{"compound": "Pt5Ru3", "space_group": "Im-3m", "method": "ML-r2SCAN meta-GGA", "absolute spin polarisation at the Fermi level [%]": 2.8}
{"compound": "Ca₂Ru₆Ge₃", "space_group": "P312", "method": "ML-r2SCAN meta-GGA", "reflectivity for light of wavelength 450 nm [%]": 55.7}
{"compound": "ScGa7N8", "space_group": "Cm", "system": "O on N's site, in the growth that favours it most", "method": "ML-r²SCAN with HSE06 band edges", "remark": "further charges may be stable", "defect formation energy ΔHD,q (q = +1, EF = EV) [eV]": -1.75}
{"compound": "Cs₂TaBr₆", "space_group": "Fm3̄m", "method": "ML-r²SCAN+rVV10", "bulk modulus [GPa]": 16}